Surrogate-model predictions

{"formula": "HfO2", "sg": "Pca21", "case": "S on O's site next to Ti on Hf's site", "xc": "ML-estimated HSE06", "remark": "shallow levels aren't counted", "transition level above valence band (+4/+2) [eV]": 1.67}